Estimates for ideal, clean interfaces

[ML-r2SCAN+rVV10] RbHoS₂(0001)/CaO₂H₂(0001) interface: work per unit area to separate the interface into two free surfaces = 0.2 J/m²
[ML-r2SCAN+rVV10] CuAu(101)/rhenium(0001) interface: work per unit area to separate the interface into two free surfaces = 3.71 J/m²
[ML-r2SCAN+rVV10] iron platinum (001)/YPd₃(111) interface: work per unit area to separate the interface into two free surfaces = 3.33 J/m²
[ML-r2SCAN+rVV10] SrPd₂(111)/lead(111) interface: work per unit area to separate the interface into two free surfaces = 1.69 J/m²
[ML-r2SCAN+rVV10] Fm-3m Pb(100) on Fm-3m Rb2TeCl6(100) (remark: this method failed a lab check: work of separation): work per unit area to separate the interface into two free surfaces = 0.19 J/m²
[ML-r2SCAN+rVV10] neodymium hexaboride (111)/aluminum(111) interface: work per unit area to separate the interface into two free surfaces = 1.63 J/m²
[ML-r2SCAN+rVV10] Co₂AlSi₂(0001)/barium telluride (100) interface (remark: this method failed a lab check: work of separation): work per unit area to separate the interface into two free surfaces = 0.67 J/m²
[ML-r2SCAN+rVV10] NdPt₂(100)/gold(111) interface: work per unit area to separate the interface into two free surfaces = 2.62 J/m²
[ML-r2SCAN+rVV10] R-3c IrF3(0001) on I-42d SiO2(101): work per unit area to separate the interface into two free surfaces = 1.3 J/m²
[ML-r2SCAN+rVV10] PtCoO₂(0001)/V₆C₅(0001) interface: work per unit area to separate the interface into two free surfaces = 6.8 J/m²
[ML-r2SCAN+rVV10] Ir₃Si₄(100)/niobium arsenide (101) interface: work per unit area to separate the interface into two free surfaces = 2.61 J/m²
[ML-r2SCAN+rVV10] iron platinum (101)/niobium tetratelluride (110) interface: work per unit area to separate the interface into two free surfaces = 1.4 J/m²